These calculated values have been blurred a little, so none is exact

## diamond cubic silicon, Al(Si)–Fᵢ
approximate HSE results
binding energy of the complex (energy cost of separating the pair) for neutral pair from neutral constituents: 1.94 eV

## InGaZnO₄ (IGZO) (P2/m), Al(Ga)–Oᵢ, ordered alloy
approximate HSE results
binding energy of the complex (energy cost of separating the pair) for (Al(Ga)–Oᵢ)⁺ from Al(Ga)⁰ + Oᵢ⁺: 0.37 eV

## monoclinic hafnium dioxide, Lu(Hf)–Nb(Hf)
approximate HSE results
binding energy of the complex (energy cost of separating the pair) for (Lu(Hf)–Nb(Hf))⁻ from Lu(Hf)⁻ + Nb(Hf)⁰: -0.07 eV

## monoclinic zirconium oxide (P2₁/c), N(O)–N(O)
approximate HSE results
remark: N_O–N_O(+6) may not be converged
binding energy of the complex (energy cost of separating the pair) for Fermi level at the host's own trapped hole's level: -2.12 eV

## rhombohedral perovskite lanthanum aluminum oxide, N(O)–V(La)
approximate HSE results
binding energy of the complex (energy cost of separating the pair) for (N(O)–V(La))⁴⁻ from N(O)⁻ + V(La)³⁻: -0.16 eV

## 2H-molybdenum(IV) sulfide (P6₃/mmc), F(S)–F(S)
approximate HSE results
binding energy of the complex (energy cost of separating the pair) for neutral pair from neutral constituents: 0.29 eV

## 3C-gallium(III) phosphide, N(P)–O(P)
approximate HSE results
binding energy of the complex (energy cost of separating the pair) for Fermi level at the conduction band minimum: 0.26 eV

## α-quartz silicon dioxide (P3₂21), Zr(Si)–Oᵢ
approximate HSE results
binding energy of the complex (energy cost of separating the pair) for (Zr(Si)–Oᵢ)²⁻ from Zr(Si)⁰ + Oᵢ²⁻: 1.16 eV

## corundum (aluminium oxide), C(O)–Y(Al)
approximate HSE results
binding energy of the complex (energy cost of separating the pair) for neutral pair from neutral constituents: 0 eV

## wurtzite AlN (P63mc), Si on Al's site next to Y on Al's site
approximate HSE results
binding energy of the complex (energy cost of separating the pair) for neutral pair from neutral constituents: 0.14 eV

## cubic yttrium(III) oxide, Hf(Y)–V(O)
approximate HSE results
binding energy of the complex (energy cost of separating the pair) for (Hf(Y)–V(O))³⁺ from Hf(Y)⁺ + V(O)²⁺: -0.29 eV

## ordered Hf₀.₅Zr₀.₅O₂ (Pc), N(O)–W(Hf), ordered alloy
approximate HSE results
remark: a level of N_O–W_Hf may be missing
binding energy of the complex (energy cost of separating the pair) for (N(O)–W(Hf))⁺ from N(O)⁻ + W(Hf)²⁺: 1.44 eV